Learned estimates of DFT results (not simulated directly).

Sr in contact with CdSe (0001) by ML-r2SCAN → interface energy -4.20 J/m²
InGaFe₁₂SiGe [Pnnm] by ML-r2SCAN (remark: without LO-TO splitting) → top optical phonon 353 cm-1